Machine-learning estimates, not calculations

Pt₂Ge(10-10)/SrAu₂O₄(112) by surrogate r²SCAN+rVV10 (remark: this method failed a lab check: work of separation) → work of separation 2.61 J/m²
LiTl(100)/Xe(100) by surrogate r²SCAN+rVV10 (remark: this method failed a lab check: work of separation) → work of separation 0.18 J/m²
LaTe(100)/CaSc₂O₄(001) by surrogate r²SCAN+rVV10 (remark: this method failed a lab check: work of separation) → work of separation 0.94 J/m²
TaP(001)/BaNiO₃(11-20) by surrogate r²SCAN+rVV10 (remark: this method failed a lab check: work of separation) → work of separation 5.34 J/m²
NiS(02-21)/PdGa(110) by surrogate r²SCAN+rVV10 → work of separation 1.79 J/m²
V₈N(100)/AuZn(100) by surrogate r²SCAN+rVV10 → work of separation 3.65 J/m²
Pnnm PtGe2(110) on P63/mmc WSe2(0001) by surrogate r²SCAN+rVV10 (remark: this method failed a lab check: work of separation) → work of separation 0.33 J/m²
Pd₃S(001)/NaF(100) by surrogate r²SCAN+rVV10 (remark: this method failed a lab check: work of separation) → work of separation 0.46 J/m²